Rough figures, taken from calculations and perturbed at random

A fluorine dopant on a sulfur site complexed with a rhenium dopant on a molybdenum site (F(S)–Re(Mo)) in 2H-molybdenum disulfide was studied in approximate HSE06 (remark: the donor level of Re_Mo is probably too deep), where its binding energy Eb for (F(S)–Re(Mo))^- from F(S)^- + Re(Mo)^0 (energy released on pairing) equals 0.54 eV.
Within approximate HSE06, a calcium dopant on a gallium site complexed with fluorine in an interstitial position (Ca(Ga)–F(i)) in gallium nitride (remark: Ca_Ga–F_i(0) can rearrange into a lower defect; Ca_Ga–F_i can rearrange into a lower defect; F_i can rearrange into a lower defect) is found to have a binding energy Eb for (Ca(Ga)–F(i))^0 from Ca(Ga)^- + F(i)^+ (energy released on pairing) of 1.16 eV.
The fluorine vacancy complexed with hydrogen in an interstitial position (V(F)–H(i)) in calcium fluoride (Fm-3m, no. 225) was studied in approximate HSE06, where its binding energy Eb for (V(F)–H(i))^2+ from V(F)^+ + H(i)^+ (energy released on pairing) equals -0.38 eV.
Within approximate HSE06, a beryllium dopant on an aluminum site complexed with a beryllium dopant on an aluminum site (Be(Al)–Be(Al)) in aluminum nitride (remark: the host may rearrange around Be_Al–Be_Al(+1)) is found to have a binding energy Eb for (Be(Al)–Be(Al))^+ from Be(Al)^0 + Be(Al)^0 + h⁺ (energy released on pairing) of 1.34 eV.
Be on B's site next to Mg on B's site in h-BN (P63/mmc) was studied in approximate HSE06 (remark: Be_B–Mg_B(+2) can rearrange into a lower defect), where its binding energy Eb for (Be(B)–Mg(B))^2+ from Be(B)^0 + Mg(B)^+ + h⁺ (energy released on pairing) equals 0.72 eV.
A scandium dopant on a hafnium site complexed with a titanium dopant on a hafnium site (Sc(Hf)–Ti(Hf)) in HZO (Pc, no. 7) (long-range-ordered alloy) was studied in approximate HSE06 (remark: the host may rearrange around Sc_Hf–Ti_Hf(+2); the host may rearrange around Sc_Hf(+1)), where its binding energy Eb for (Sc(Hf)–Ti(Hf))^2+ from Sc(Hf)^+ + Ti(Hf)^+ (energy released on pairing) equals -0.16 eV.
Interstitial H next to interstitial H in wurtzite BeO (P63mc) was studied in approximate HSE06, where its binding energy Eb for neutral pair from neutral constituents (energy released on pairing) equals 3.72 eV.
Within approximate HSE06, a gallium dopant on a silicon site complexed with a tin dopant on a silicon site (Ga(Si)–Sn(Si)) in low quartz (silica) (remark: some electrons of Ga_Si–Sn_Si(-2) may be the host's own) is found to have a binding energy Eb for (Ga(Si)–Sn(Si))^2- from Ga(Si)^- + Sn(Si)^- (energy released on pairing) of -0.89 eV.
Within approximate HSE06, B on Si's site next to Mg on Si's site in 4H-SiC (P63mc) (remark: B_Si–Mg_Si can rearrange into a lower defect) is found to have a binding energy Eb for (B(Si)–Mg(Si))^2- from B(Si)^- + Mg(Si)^- (energy released on pairing) of -0.18 eV.
Within approximate HSE06, a germanium dopant on a lanthanum site complexed with a hafnium dopant on a lanthanum site (Ge(La)–Hf(La)) in A-type lanthanum oxide is found to have a binding energy Eb for (Ge(La)–Hf(La))^2+ from Ge(La)^+ + Hf(La)^+ (energy released on pairing) of -0.02 eV.
A silicon dopant on a hafnium site complexed with copper in an interstitial position (Si(Hf)–Cu(i)) in monoclinic hafnium oxide (P21/c, no. 14) was studied in approximate HSE06, where its binding energy Eb for (Si(Hf)–Cu(i))^2+ from Si(Hf)^0 + Cu(i)^2+ (energy released on pairing) equals 1.27 eV.
Within approximate HSE06, Sn on In's site next to W on In's site in InGaZnO4 (P2/m) (an ordered alloy) is found to have a binding energy Eb for (Sn(In)–W(In))^3+ from Sn(In)^+ + W(In)^2+ (energy released on pairing) of -0.33 eV.
Within approximate HSE06, C on As's site next to Te on As's site in CuAu-I ordered InGaAs2 (P-4m2) (an ordered alloy) is found to have a binding energy Eb for (C(As)–Te(As))^0 from C(As)^- + Te(As)^+ (energy released on pairing) of 0.32 eV.
Within approximate HSE06, Sc on Zr's site next to a vacancy of O in monoclinic ZrO2 (P21/c) is found to have a binding energy Eb for (Sc(Zr)–V(O))^- from Sc(Zr)^- + V(O)^0 (energy released on pairing) of -0.05 eV.
A fluorine dopant on an oxygen site complexed with a nitrogen dopant on an oxygen site (F(O)–N(O)) in cubic scandium oxide was studied in approximate HSE06, where its binding energy Eb for (F(O)–N(O))^0 from F(O)^+ + N(O)^- (energy released on pairing) equals 0.4 eV.
Within approximate HSE06, an aluminum substitutional complexed with lithium in an interstitial position (Al(Ge)–Li(i)) in germanium is found to have a binding energy Eb for (Al(Ge)–Li(i))^0 from Al(Ge)^- + Li(i)^+ (energy released on pairing) of 0.13 eV.
A boron dopant on a silicon site complexed with a phosphorus dopant on a silicon site (B(Si)–P(Si)) in beta-silicon nitride (P63/m, no. 176) was studied in approximate HSE06, where its binding energy Eb for (B(Si)–P(Si))^0 from B(Si)^- + P(Si)^+ (energy released on pairing) equals 1.13 eV.
Within approximate HSE06, Sn on Ga's site next to Ti on Ga's site in β-Ga2O3 (C2/m) is found to have a binding energy Eb for (Sn(Ga)–Ti(Ga))^2+ from Sn(Ga)^+ + Ti(Ga)^+ (energy released on pairing) of -0.36 eV.
Within approximate HSE06, a silicon dopant on a zinc site complexed with the zinc vacancy (Si(Zn)–V(Zn)) in zinc oxide is found to have a binding energy Eb for (Si(Zn)–V(Zn))^0 from Si(Zn)^2+ + V(Zn)^2- (energy released on pairing) of 2.36 eV.
A carbon dopant on an oxygen site complexed with a silicon dopant on an indium site (C(O)–Si(In)) in bixbyite indium oxide was studied in approximate HSE06 (remark: C_O–Si_In(+3) has rearranged away from the named sites), where its binding energy Eb for neutral pair from neutral constituents (energy released on pairing) equals 1.26 eV.
A silicon dopant on an aluminum site complexed with the aluminum vacancy (Si(Al)–V(Al)) in alpha-alumina (R-3c, no. 167) was studied in approximate HSE06 (remark: Si_Al–v_Al(+3) can rearrange into a lower defect; the host may rearrange around Si_Al–v_Al(+3); Si_Al–v_Al can rearrange into a lower defect; v_Al(+2) can rearrange into a lower defect; the host may rearrange around v_Al(+2); v_Al can rearrange into a lower defect), where its binding energy Eb for (Si(Al)–V(Al))^3+ from Si(Al)^+ + V(Al)^2+ (energy released on pairing) equals -0.32 eV.
A germanium substitutional complexed with an antimony substitutional (Ge(Si)–Sb(Si)) in silicon was studied in approximate HSE06, where its binding energy Eb for neutral pair from neutral constituents (energy released on pairing) equals -0.11 eV.
A beryllium dopant on a gallium site complexed with a silicon dopant on a gallium site (Be(Ga)–Si(Ga)) in gallium arsenide was studied in approximate HSE06, where its binding energy Eb for neutral pair from neutral constituents (energy released on pairing) equals 1.6 eV.
F on O's site next to a vacancy of O in MgO (Fm-3m) was studied in approximate HSE06, where its binding energy Eb for neutral pair from neutral constituents (energy released on pairing) equals -0.49 eV.